Crystal  Space group  Method  ΔHf (incl. SOC) [eV atom⁻¹]
Fr₂RbAu₃Sb₂  R3̄m, rhombohedral  ML-r²SCAN+rVV10  -0.49
Sc₅Ga₄Hf  P4/mmm, tetragonal  ML-DFT-r2SCAN  -0.53